Sr3MgNi2FeO10 (C2/m) / ML-r2SCAN+U / plasma frequency 1.8 eV
tetragonal InZn4Pd5 (P4/mmm, no. 123) / ML-r²SCAN / plasma frequency 6.8 eV
tetragonal InZrSc6 (P4/mmm, no. 123) / ML-r²SCAN / plasma frequency 2.0 eV
hexagonal Ta3V3Ge2 (P-6m2, no. 187) / ML-r²SCAN / plasma frequency 2.6 eV
orthorhombic Al2Mg4Sr (Cmmm, no. 65) / ML-r²SCAN / plasma frequency 5.5 eV
tetragonal AgCuIn8Zr10 (P4/mmm, no. 123) / ML-r²SCAN / plasma frequency 3.8 eV
SrRhSn2In (Cm) / ML-r²SCAN / plasma frequency 4.3 eV
Fe6Sb5Se11 (Ibam) / ML-r²SCAN / plasma frequency 1.2 eV